A machine-learned model estimated all of the following values to approximate the stated functional; they are not calculations or measurements. Some random noise has been added.

The estimated HSE functional places the Eb (positive means attraction) for neutral pair from neutral constituents for As on N's site next to interstitial Pd in wurtzite AlN (P63mc) at 1.0 eV.
Applied to the Ga(Ge)-Sb(O) complex in α-quartz GeO2, estimated HSE gives the complex binding energy (neutral defects, energy released on pairing) as 2.5 eV.
In this work, the binding energy for neutral pair from neutral constituents (positive = bound) for substitutional Bi on the N site paired with substitutional C on the N site (BiN–CN) in sinoite (disilicon dinitride oxide) at the estimated HSE level is 1.9 eV.
Method: estimated HSE; property: association energy (energy released on pairing, with all species neutral); structure: a pair of adjacent defects in MoS2 monolayer comprising the Bi-on-S substitution and a single Co atom replacing Mo; value: about 1.7 eV.
At the estimated HSE level, the pairing energy for neutral pair from neutral constituents (> 0 is attractive) for H on O's site next to Pt on Al's site in theta-Al2O3 (C2/m) is 0.8 eV.
Entry for As on Ca's site next to Br on F's site in CaF2 (Fm-3m): estimated HSE binding energy for neutral pair from neutral constituents (> 0 is attractive) = about 0.4 eV.
As for the B–H complex (B_{i}–H_{F}) in cubic CaF2, the binding energy Eb (neutral defects, isolated defects minus complex) with estimated HSE comes out at 3.74 eV.
For a Sn–Na defect pair (Sn(Si)–Na(i)) in β-silicon nitride (P63/m), we find the estimated HSE binding energy (positive if they attract) (between neutral defects) to be 0.9 eV.
[estimated HSE] The association energy (neutral pair from neutral constituents, positive if bound) for the Sr-Te pair (SrY–TeO) in cubic yttrium(III) oxide (Ia-3, No. 206) is about 0.8 eV.
As for the Zn_Si–Co_Si pair in sinoite (Si₂N₂O), the binding energy E_b for neutral pair from neutral constituents (> 0 is attractive) with estimated HSE comes out at 1.55 eV.
